Learned estimates of DFT results for known or invented materials

Q: What does ML-r2SCAN+rVV10 give for amorphous In81Si11W5Mg3 oxide (remark: a learned potential made the glass)?
A: The density ρ is 6.4 g/cm^3.

Q: What does ML-r2SCAN+rVV10 give for amorphous In24Na6Se70 (remark: a learned potential made the glass)?
A: The density ρ is 5.0 g/cm^3.

Q: What does ML-r2SCAN+rVV10 give for Hf$_{3}$Se$_{7}$ glass (remark: a learned potential made the glass)?
A: The density ρ is 7.5 g/cm^3.

Task: estimate the ML-r2SCAN+rVV10 result for amorphous Ti83Hf12Ba5 oxide (remark: a learned potential made the glass).
Answer: density ρ 4.8 g/cm^3

Q: What does ML-r2SCAN+rVV10 give for SbSe glass (atomic ratio Sb:Se = 72:28) (remark: a learned potential made the glass)?
A: The density ρ is 5.9 g/cm^3.

Task: estimate the ML-r2SCAN+rVV10 result for AsTeSe glass (atomic ratio As:Te:Se = 46:28:26) (remark: a learned potential made the glass).
Answer: density ρ 4.9 g/cm^3

Q: What does ML-r²SCAN give for ZrNbP glass (atomic ratio Zr:Nb:P = 60:32:8) (remark: a learned potential made the glass)?
A: The density ρ is 7.0 g/cm^3.

Q: What does ML-r2SCAN+rVV10 give for Ta–Al–Hf–O–N glass (17.5 at.% Ta, 10.9 at.% Al, 8 at.% Hf, 38.1 at.% O and 25.4 at.% N) (remark: a learned potential made the glass)?
A: The density ρ is 8.0 g/cm^3.